# Surrogate-model predictions for possibly hypothetical materials

With ML-r²SCAN+rVV10, we obtain for TiHf3Te8 in R-3m a Debye temperature of the mean phonon frequency of 218 K.
With ML-r²SCAN, we obtain for GaV2Ti8C6 in C2/m a Debye temperature of the mean phonon frequency of 729 K.
Calculations on La2Pt2O7 in Cm with ML-r²SCAN yield a Debye temperature of the mean phonon frequency of 652 K.
Calculations on Cd2GeSiP4 in I-4 with ML-r²SCAN+rVV10 yield a Debye temperature of the mean phonon frequency of 469 K.
With ML-r²SCAN+U, we obtain for MoCrCa4O8 in C2/m a Debye temperature of the mean phonon frequency of 646 K.
With ML-r²SCAN, we obtain for TaBa2TlO6 in Fm-3m a Debye temperature of the mean phonon frequency of 509 K.
Calculations on Zn2MgSr3Se6O24 in R-3 with ML-r²SCAN yield a Debye temperature of the mean phonon frequency of 735 K.
With ML-r²SCAN, we obtain for NiMoGeO6 in P-31c a Debye temperature of the mean phonon frequency of 761 K.
Calculations on Na2Se in Fm-3m with ML-r²SCAN+rVV10 yield a Debye temperature of the mean phonon frequency of 276 K.
With ML-r²SCAN+rVV10, we obtain for Sn3OS3 in P21/m a Debye temperature of the mean phonon frequency of 384 K.
Calculations on GaZnSnO6 in P42nm with ML-r²SCAN+U yield a Debye temperature of the mean phonon frequency of 665 K.
Calculations on Zn3Li20KP9 in P31c with ML-r²SCAN+rVV10 yield a Debye temperature of the mean phonon frequency of 551 K.
With ML-r²SCAN, we obtain for C10H6BrNO2 in P-1 a Debye temperature of the mean phonon frequency of 1964 K.
Calculations on Na3LiO2 in Ibam with ML-r²SCAN yield a Debye temperature of the mean phonon frequency of 552 K.
With ML-r²SCAN, we obtain for CeSi8Pb3O24 in I4/mmm a Debye temperature of the mean phonon frequency of 909 K.
With ML-r²SCAN, we obtain for PbSnP2O8 in C2/c a Debye temperature of the mean phonon frequency of 897 K.
With ML-r²SCAN, we obtain for VTe2 in P6222 a Debye temperature of the mean phonon frequency of 263 K.
Calculations on Sr2Cu3Ni4P6O24 in P-1 with ML-r²SCAN+U yield a Debye temperature of the mean phonon frequency of 886 K.
With ML-r²SCAN, we obtain for Ba2S2O7 in Cm a Debye temperature of the mean phonon frequency of 807 K.
With ML-r²SCAN, we obtain for IrY3S6 in R-3 a Debye temperature of the mean phonon frequency of 395 K.
Calculations on BaPdB2O6 in R-3 with ML-r²SCAN yield a Debye temperature of the mean phonon frequency of 987 K.
With ML-r²SCAN, we obtain for LuF3 in Pnma a Debye temperature of the mean phonon frequency of 521 K.
With ML-r²SCAN, we obtain for AlCr2TaC2 in P63/mmc a Debye temperature of the mean phonon frequency of 701 K.
With ML-r²SCAN, we obtain for WMoNiCdLa2 in Amm2 a Debye temperature of the mean phonon frequency of 227 K.